1. Ag3In on In2AsP(110): ML-DFT-r2SCAN interfacial energy γ 0.60 J m-2
2. interface between Zr2Pd and InGaAs2 (001): ML-DFT-r2SCAN interfacial energy γ -0.47 J m-2
3. interface between Ni2In3 and 4H-SiC (0001): ML-DFT-r2SCAN interfacial energy γ 1.72 J m-2
4. interface between Mo3Si and H-terminated diamond (111): ML-DFT-r2SCAN interfacial energy γ 1.48 J m-2
5. interface between YGa6 and Si (001): ML-DFT-r2SCAN interfacial energy γ 0.52 J m-2
6. interface between Pt and N-terminated diamond (111): ML-DFT-r2SCAN interfacial energy γ 4.91 J m-2
7. interface between ScB12 and 6H-SiC (000-1): ML-DFT-r2SCAN interfacial energy γ 1.40 J m-2
8. interface between VPt2 and Ge (111): ML-DFT-r2SCAN interfacial energy γ 0.45 J m-2
9. interface between MgY and diamond (110): ML-DFT-r2SCAN interfacial energy γ 2.87 J m-2
10. interface between PdCu and 4H-SiC (0001): ML-DFT-r2SCAN interfacial energy γ 0.86 J m-2
11. interface between Sc2Pt and H-terminated diamond (110): ML-DFT-r2SCAN interfacial energy γ 0.48 J m-2
12. interface between WB2 and CdSe (0001): ML-DFT-r2SCAN interfacial energy γ 1.56 J m-2
13. interface between RhGa and CdZnTe2 (110): ML-DFT-r2SCAN interfacial energy γ 0.99 J m-2
14. Ba on AlN(000-1): ML-DFT-r2SCAN interfacial energy γ 1.53 J m-2
15. interface between HfPd3 and InAs (110): ML-DFT-r2SCAN interfacial energy γ 1.04 J m-2
16. ScB12 on diamond(001): ML-DFT-r2SCAN interfacial energy γ 2.90 J m-2
17. interface between Sc and ZnO (0001): ML-DFT-r2SCAN interfacial energy γ -7.10 J m-2
18. interface between Ru and diamond (110): ML-DFT-r2SCAN interfacial energy γ 4.33 J m-2
19. interface between Hf2Cu and BP (110): ML-DFT-r2SCAN interfacial energy γ 0.32 J m-2
20. interface between MoN and AlN (10-10): ML-DFT-r2SCAN interfacial energy γ -1.71 J m-2
21. interface between PdZn and BP (001): ML-DFT-r2SCAN interfacial energy γ 1.23 J m-2
22. interface between LaCu2 and CdTe (001): ML-DFT-r2SCAN interfacial energy γ -1.09 J m-2
23. interface between Ru2Si and InAlAs2 (001): ML-DFT-r2SCAN interfacial energy γ 1.11 J m-2
24. interface between LaPb3 and GaN (0001): ML-DFT-r2SCAN interfacial energy γ 0.84 J m-2
25. interface between Ti3Ga and β-Ga2O3 (100): ML-DFT-r2SCAN interfacial energy γ -2.74 J m-2
26. Mo2C on SiGe(110): ML-DFT-r2SCAN interfacial energy γ 1.36 J m-2
27. interface between Eu and 6H-SiC (000-1): ML-DFT-r2SCAN interfacial energy γ 1.04 J m-2
28. interface between Ta5Si3 and α-Ga2O3 (0001): ML-DFT-r2SCAN interfacial energy γ 0.02 J m-2
29. interface between HfGa2 and Ge (110): ML-DFT-r2SCAN interfacial energy γ 0.88 J m-2
30. interface between Ti2N and BeTe (110): ML-DFT-r2SCAN interfacial energy γ 1.14 J m-2
31. interface between TiPt3 and InAlP2 (001): ML-DFT-r2SCAN interfacial energy γ 0.59 J m-2
32. NbIr on Ge(110): ML-DFT-r2SCAN interfacial energy γ 0.78 J m-2